1. Ba₀.₅Ca₀.₅Hf₀.₂₅Sn₀.₇₅O₃/BaSnO₃ (substrate: KNbO₃(001)): an ML model of a dielectric-dependent hybrid + spin-orbit coupling (remark: this method failed a lab check) valence band lineup (Ba₀.₅Ca₀.₅Hf₀.₂₅Sn₀.₇₅O₃ measured from BaSnO₃) -0.08 eV
2. NaTaO3/NaSbO3 on Ca0.5Pb0.5Zr0.5Ge0.5O3(001): an ML model of a dielectric-dependent hybrid + spin-orbit coupling (remark: this method failed a lab check) valence band lineup (NaTaO₃ measured from NaSbO₃) 0.45 eV
3. β-AlGaO₃/β-(Al₀.₇₅In₀.₂₅)₂O₃ (substrate: β-Al₁.₅Ga₀.₅O₃(−201)): an ML model of a dielectric-dependent hybrid + spin-orbit coupling (remark: this method failed a lab check) valence band lineup (β-AlGaO₃ measured from β-Al₁.₅In₀.₅O₃) -0.25 eV
4. PbZr₀.₇₅Ti₀.₂₅O₃/LaScO₃ (substrate: BaSn₀.₅Ti₀.₅O₃(001)): an ML model of a dielectric-dependent hybrid + spin-orbit coupling (remark: this method failed a lab check) valence band lineup (PbZr₀.₇₅Ti₀.₂₅O₃ measured from LaScO₃) 0.87 eV
5. PbZr₀.₇₅Sn₀.₂₅O₃/BaTiO₃ (substrate: SrHf₀.₇₅Ti₀.₂₅O₃(001)): an ML model of a dielectric-dependent hybrid + spin-orbit coupling (remark: this method failed a lab check) valence band lineup (PbZr₀.₇₅Sn₀.₂₅O₃ measured from BaTiO₃) 0.44 eV
6. SrZr0.25Ge0.75O3/BaSnO3 on Sr0.5Pb0.5TiO3(001): an ML model of a dielectric-dependent hybrid + spin-orbit coupling (remark: this method failed a lab check) valence band lineup (SrZr₀.₂₅Ge₀.₇₅O₃ measured from BaSnO₃) 0.64 eV
7. PbSnO₃/BaSn₀.₂₅Ti₀.₇₅O₃ (substrate: LaScO₃(001)): an ML model of a dielectric-dependent hybrid + spin-orbit coupling (remark: this method failed a lab check) valence band lineup (PbSnO₃ measured from BaSn₀.₂₅Ti₀.₇₅O₃) 0.51 eV
8. Sr₀.₅Pb₀.₅HfO₃/KTaO₃ (substrate: NdGaO₃(001)): an ML model of a dielectric-dependent hybrid + spin-orbit coupling (remark: this method failed a lab check) valence band lineup (Sr₀.₅Pb₀.₅HfO₃ measured from KTaO₃) 1.27 eV
9. β-Al₀.₅In₀.₅GaO₃/β-(Al₀.₁₂₅Ga₀.₈₇₅)₂O₃ (substrate: β-Ga₂O₃(−201)): an ML model of a dielectric-dependent hybrid + spin-orbit coupling (remark: this method failed a lab check) valence band lineup (β-Al₀.₅In₀.₅GaO₃ measured from β-Al₀.₂₅Ga₁.₇₅O₃) 0.42 eV
10. CaSnO₃/La₀.₅Bi₀.₅GaO₃ (substrate: La₀.₅Bi₀.₅GaO₃(001)): an ML model of a dielectric-dependent hybrid + spin-orbit coupling (remark: this method failed a lab check) valence band lineup (CaSnO₃ measured from La₀.₅Bi₀.₅GaO₃) -1.45 eV
11. SrZrO₃/BaSnO₃ (substrate: LaInO₃(001)): an ML model of a dielectric-dependent hybrid + spin-orbit coupling (remark: this method failed a lab check) valence band lineup (SrZrO₃ measured from BaSnO₃) -0.03 eV
12. β-(In₀.₁₂₅Ga₀.₈₇₅)₂O₃/β-AlIn₀.₂₅Ga₀.₇₅O₃ (substrate: β-In₀.₂₅Ga₁.₇₅O₃(−201)): an ML model of a dielectric-dependent hybrid + spin-orbit coupling (remark: this method failed a lab check) valence band lineup (β-In₀.₂₅Ga₁.₇₅O₃ measured from β-AlIn₀.₂₅Ga₀.₇₅O₃) 0.17 eV
13. LaLuO₃/Y₀.₅Bi₀.₅GaO₃ (substrate: KTaO₃(001)): an ML model of a dielectric-dependent hybrid + spin-orbit coupling (remark: this method failed a lab check) valence band lineup (LaLuO₃ measured from Y₀.₅Bi₀.₅GaO₃) -0.44 eV
14. SrHfO₃/PbHfO₃ (substrate: SrTiO₃(001)): an ML model of a dielectric-dependent hybrid + spin-orbit coupling (remark: this method failed a lab check) valence band lineup (SrHfO₃ measured from PbHfO₃) -1.19 eV
15. SrZr₀.₇₅Sn₀.₂₅O₃/AgTa₀.₂₅Sb₀.₇₅O₃ (substrate: Sr₀.₅Pb₀.₅SnO₃(001)): an ML model of a dielectric-dependent hybrid + spin-orbit coupling (remark: this method failed a lab check) valence band lineup (SrZr₀.₇₅Sn₀.₂₅O₃ measured from AgTa₀.₂₅Sb₀.₇₅O₃) -1.03 eV
16. β-AlIn₀.₂₅Ga₀.₇₅O₃/β-(Al₀.₇₅In₀.₂₅)₂O₃ (substrate: β-Ga₂O₃(010)): an ML model of a dielectric-dependent hybrid + spin-orbit coupling (remark: this method failed a lab check) valence band lineup (β-AlIn₀.₂₅Ga₀.₇₅O₃ measured from β-Al₁.₅In₀.₅O₃) 0.15 eV
17. Ba₀.₅Pb₀.₅Ti₀.₅Ge₀.₅O₃/AgTaO₃ (substrate: NaNbO₃(001)): an ML model of a dielectric-dependent hybrid + spin-orbit coupling (remark: this method failed a lab check) valence band lineup (Ba₀.₅Pb₀.₅Ti₀.₅Ge₀.₅O₃ measured from AgTaO₃) 0.07 eV
18. β-(In₀.₂₅Ga₀.₇₅)₂O₃/β-Al₀.₇₅In₀.₅Ga₀.₇₅O₃ (substrate: β-AlIn₀.₂₅Ga₀.₇₅O₃(010)): an ML model of a dielectric-dependent hybrid + spin-orbit coupling (remark: this method failed a lab check) valence band lineup (β-In₀.₅Ga₁.₅O₃ measured from β-Al₀.₇₅In₀.₅Ga₀.₇₅O₃) 0.00 eV
19. BaHf₀.₅Ti₀.₅O₃/BaHf₀.₅Sn₀.₅O₃ (substrate: SrSnO₃(001)): an ML model of a dielectric-dependent hybrid + spin-orbit coupling (remark: this method failed a lab check) valence band lineup (BaHf₀.₅Ti₀.₅O₃ measured from BaHf₀.₅Sn₀.₅O₃) 0.44 eV
20. PbSnO₃/LaSc₀.₂₅Y₀.₇₅O₃ (substrate: LSAT(001)): an ML model of a dielectric-dependent hybrid + spin-orbit coupling (remark: this method failed a lab check) valence band lineup (PbSnO₃ measured from LaSc₀.₂₅Y₀.₇₅O₃) 0.48 eV
21. SrSnO3/CaZrO3 on Ba0.5Sr0.5HfO3(001): an ML model of a dielectric-dependent hybrid + spin-orbit coupling (remark: this method failed a lab check) valence band lineup (SrSnO₃ measured from CaZrO₃) -0.16 eV
22. β-AlGaO₃/β-(In₀.₁₂₅Ga₀.₈₇₅)₂O₃ (substrate: β-AlGaO₃(−201)): an ML model of a dielectric-dependent hybrid + spin-orbit coupling (remark: this method failed a lab check) valence band lineup (β-AlGaO₃ measured from β-In₀.₂₅Ga₁.₇₅O₃) -0.41 eV
23. SrTiO₃/BiAl₀.₂₅Sc₀.₇₅O₃ (substrate: GdScO₃(001)): an ML model of a dielectric-dependent hybrid + spin-orbit coupling (remark: this method failed a lab check) valence band lineup (SrTiO₃ measured from BiAl₀.₂₅Sc₀.₇₅O₃) -0.59 eV
24. β-Al₁.₂₅In₀.₅Ga₀.₂₅O₃/β-(In₀.₂₅Ga₀.₇₅)₂O₃ (substrate: β-Ga₂O₃(−201)): an ML model of a dielectric-dependent hybrid + spin-orbit coupling (remark: this method failed a lab check) valence band lineup (β-Al₁.₂₅In₀.₅Ga₀.₂₅O₃ measured from β-In₀.₅Ga₁.₅O₃) -0.25 eV
25. SrHf₀.₇₅Ti₀.₂₅O₃/KTaO₃ (substrate: LaInO₃(001)): an ML model of a dielectric-dependent hybrid + spin-orbit coupling (remark: this method failed a lab check) valence band lineup (SrHf₀.₇₅Ti₀.₂₅O₃ measured from KTaO₃) -0.27 eV
26. β-Al₀.₅In₀.₂₅Ga₁.₂₅O₃/β-(In₀.₂₅Ga₀.₇₅)₂O₃ (substrate: β-Al₁.₅Ga₀.₅O₃(010)): an ML model of a dielectric-dependent hybrid + spin-orbit coupling (remark: this method failed a lab check) valence band lineup (β-Al₀.₅In₀.₂₅Ga₁.₂₅O₃ measured from β-In₀.₅Ga₁.₅O₃) 0.04 eV
27. La₀.₅Bi₀.₅Ga₀.₅In₀.₅O₃/LaScO₃ (substrate: LaScO₃(001)): an ML model of a dielectric-dependent hybrid + spin-orbit coupling (remark: this method failed a lab check) valence band lineup (La₀.₅Bi₀.₅Ga₀.₅In₀.₅O₃ measured from LaScO₃) 0.64 eV
28. PbTiO₃/SrZr₀.₂₅Sn₀.₇₅O₃ (substrate: BaHf₀.₂₅Ti₀.₇₅O₃(001)): an ML model of a dielectric-dependent hybrid + spin-orbit coupling (remark: this method failed a lab check) valence band lineup (PbTiO₃ measured from SrZr₀.₂₅Sn₀.₇₅O₃) 1.74 eV
29. β-(In₀.₂₅Ga₀.₇₅)₂O₃/β-Ga₂O₃ (substrate: β-AlGaO₃(−201)): an ML model of a dielectric-dependent hybrid + spin-orbit coupling (remark: this method failed a lab check) valence band lineup (β-In₀.₅Ga₁.₅O₃ measured from β-Ga₂O₃) 0.37 eV
30. K₀.₅Ag₀.₅NbO₃/KNbO₃ (substrate: KNb₀.₂₅Sb₀.₇₅O₃(001)): an ML model of a dielectric-dependent hybrid + spin-orbit coupling (remark: this method failed a lab check) valence band lineup (K₀.₅Ag₀.₅NbO₃ measured from KNbO₃) 0.31 eV
31. K0.5Na0.5SbO3/La0.5Y0.5ScO3 on PbHf0.75Sn0.25O3(001): an ML model of a dielectric-dependent hybrid + spin-orbit coupling (remark: this method failed a lab check) valence band lineup (K₀.₅Na₀.₅SbO₃ measured from La₀.₅Y₀.₅ScO₃) -0.29 eV
32. SrZrO₃/SrSnO₃ (substrate: LSAT(001)): an ML model of a dielectric-dependent hybrid + spin-orbit coupling (remark: this method failed a lab check) valence band lineup (SrZrO₃ measured from SrSnO₃) 0.37 eV